compound & symmetry & system & theory & WF [eV] \\
\hline
Y₄PdGe₈ & Pmm2 & (011) surface plane & ML-r²SCAN & 4.19 \\
Mn5Cu2Zn & I4/mmm & (116) surface & ML-r²SCAN & 4.22 \\